Estimates, from a fitted model

Columns: ML-estimated bulk modulus [GPa]; ML-estimated hardness [GPa]; ML-estimated mean atomic volume [Å³]; ML-estimated thermal conductivity k [W/m·K]
Sb0.2Bi0.8B3O6 35.6 4.74 11.58 2.72
PrMnGe3 81 4.30 18.99 6.3
CuScSeO 94 3.68 14.94 2.30
Al2CdSn2S6 31.8 1.81 23.6 0.83
InPd3S4 105 3.28 18.31 4.69
Sm4IrSn (F-43m) 62 3.44 27.7 1.28
HoV0.9Nd0.1O4 132 6.7 13.49 6.2
EuN6O10 20.8 1.93 13.89 2.09